Estimates from a network trained on simulations for possibly hypothetical materials:

formula & functional & remark & result \\
\hline
non-crystalline Fe$_{65}$Co$_{10}$Si$_9$B$_{16}$ & ML-DFT (r2SCAN) & a learned potential made the glass & formation energy -0.03 eV per atom \\
In$_{0.5625}$Al$_{0.25}$Ga$_{0.1875}$As$_{0.25}$P$_{0.75}$–Zn$_{0.1875}$Mg$_{0.8125}$S$_{0.625}$Te$_{0.375}$ heterointerface on GaSb(001) & ML-HSE06 with spin–orbit coupling & this method failed a lab check & electron barrier from the first layer into the second layer 0.71 eV \\